# Predictions of a model fitted to DFT for possibly hypothetical materials

Fr2NaLuBr6 in No. 4 by ML-r²SCAN+rVV10 -> hole eff. mass 3.2 m_0
Tl4TiO4 in No. 82 by ML-r²SCAN+rVV10 -> formation enthalpy -1.6 eV/atom
a-SiCaAlOxNy (Si:Ca:Al = 73:18:9, O:N = 56:44) by ML-r²SCAN+rVV10 (remark: a learned potential made the glass) -> dens. 2.8 g/cc
In0.5Ga0.5As0.9375Sb0.0625/Si0.8125Ge0.0625Sn0.125 on a (001) In0.375Al0.625As substrate by ML-HSE06 + spin-orbit coupling (remark: this method failed a lab check) -> CBO (Si0.8125Ge0.0625Sn0.125 − In0.5Ga0.5As0.9375Sb0.0625) 0.1 eV